According to ML-r2SCAN, IrBa2H5 in I4mm has a magnetic moment of 0.00 μ_B/atom. According to ML-r2SCAN, Ti2Mg3O7 in Cmc21 has a maximum phonon wavenumber of 814 cm⁻¹.